{"formula": "NaAuHfO3", "sg": "P1, triclinic", "xc": "ML-HSE06 with spin-orbit coupling where it matters, over all directions", "effective mass of electrons [m_e]": 0.65}
{"formula": "Ag3CuS2", "sg": "P1, triclinic", "xc": "ML-r²SCAN", "predicted band gap [eV]": 0.79}
{"formula": "ZnAlON (100)", "sg": "Pmc21, orthorhombic", "xc": "ML-r²SCAN", "γ_surf [J/m²]": 1.76}
{"formula": "monolayer BiOCl supported on Pb (111)", "xc": "ML-r2SCAN+rVV10", "energy per unit area to separate the interface into unrelaxed slabs [J/m²]": 0.29}
{"formula": "Hg2ZnSe2S (310)", "sg": "Cmc21, orthorhombic", "xc": "ML-r2SCAN+rVV10", "γ_surf [J/m²]": 0.34}
{"formula": "RbAu2As", "sg": "Cmcm, orthorhombic", "xc": "ML-r2SCAN+rVV10", "formation energy per atom [eV per atom]": -0.35}
{"formula": "CaCuF4", "sg": "P21/c, monoclinic", "xc": "ML-r2SCAN+U", "effective mass of electrons [m_e]": 24.0}
{"formula": "amorphous W79La21 oxide", "xc": "ML-r2SCAN+rVV10", "remark": "a learned potential made the glass", "density ρ [g/cm³]": 5.75}
{"formula": "Cu (001)–YSi (111) (CrB type) interface", "xc": "ML-r2SCAN+rVV10", "remark": "this method failed a lab check", "work of separation W_sep [J/m²]": 2.58}
{"formula": "α-W (100) on a V3B2 (201) substrate", "xc": "ML-r2SCAN+rVV10", "remark": "this method failed a lab check", "work of separation W_sep [J/m²]": 6.14}
{"formula": "HfSi2 on InGaAs2(110)", "xc": "ML-r²SCAN", "interface energy [J/m²]": 0.55}
{"formula": "P-4m2 Ga2AsP(100) [zincblende (110)] on Pbcn MgNb2O6(100)", "xc": "ML-r2SCAN+rVV10 with HSE06 band edges", "valence band step from MgNb2O6 to Ga2AsP [eV]": 3.06}
{"formula": "monolayer SnO supported on Hf (0001)", "xc": "ML-r2SCAN+rVV10", "energy per unit area to separate the interface into unrelaxed slabs [J/m²]": 1.58}
{"formula": "β-Ga1.75In0.25O3/β-Al0.25In0.25Ga1.5O3 heterojunction grown on β-Al0.25Ga1.75O3(−201)", "xc": "an ML model of a dielectric-dependent hybrid + SOC", "remark": "this method failed a lab check", "valence band step from β-Al0.25In0.25Ga1.5O3 to β-In0.25Ga1.75O3 [eV]": 0.01}
{"formula": "SrNbCrCdO6", "sg": "P63/mmc", "xc": "ML-r2SCAN+U", "shear elastic modulus [GPa]": 76}
{"formula": "Ca3Pt7Ga2", "sg": "R-3m, rhombohedral", "xc": "ML-r²SCAN", "predicted band gap [eV]": 0.00}